{"formula": "Ca3Nb3Sn4Ir2Pd2", "sg": "#187", "xc": "ML-DFT-r2SCAN", "heat of formation [eV atom⁻¹]": -0.57}
{"formula": "CaMn4Fe4Pd4", "sg": "I4/mmm", "xc": "ML-DFT-r2SCAN", "rigidity modulus [GPa]": 47.4}
{"formula": "amorphous Co74Sc26 oxide", "xc": "ML-r2SCAN with HSE06's shift", "remark": "a learned potential made the glass; this method failed a lab check", "predicted Tauc optical gap [eV]": 3.87}
{"formula": "SmCu(MoO4)(OH)3", "sg": "#62", "xc": "ML-DFT-r2SCAN", "conduction-band effective mass [m0]": 13.0}
{"formula": "monolayer MoSe2 on Pd(110)", "xc": "ML-r2SCAN+rVV10 with HSE06 band edges", "remark": "this method failed a lab check", "n-SBH [eV]": 0.97}
{"formula": "KIr8Sr15Sc8Si16", "sg": "#1", "xc": "ML-r2SCAN+rVV10", "K_0 [GPa]": 53}
{"formula": "BaAl2(P2O7)2", "sg": "P-1", "case": "Cl on O's site, in the growth that favours it most", "xc": "ML-r2SCAN with HSE06 band edges", "remark": "further charges may be stable", "formation energy (E_F = E_g/2) [eV]": 2.36}
{"formula": "melt-quenched amorphous Si0.63Sr0.2K0.17O1.54", "xc": "ML-r2SCAN+rVV10", "remark": "a learned potential made the glass", "mass density [g/cc]": 2.80}
{"formula": "(1 1 0) AgGa surface", "sg": "#221", "xc": "ML-RPBE", "RPBE adsorption energy of N [eV]": 1.20}
{"formula": "TiAl(101) on top of SrF2(110)", "xc": "ML-r2SCAN+rVV10 with HSE06 band edges", "n-SBH [eV]": 2.55}
{"formula": "(0 0 1) Sr3BN3 surface", "sg": "#123", "case": "from the bulk band edges", "xc": "ML-DFT-HSE06", "ionization energy [eV]": 1.92}
{"formula": "interface between Cr3Ge and c-BN(001)", "xc": "ML-r2SCAN with HSE06 band edges", "remark": "this method failed a lab check", "n-SBH [eV]": 3.27}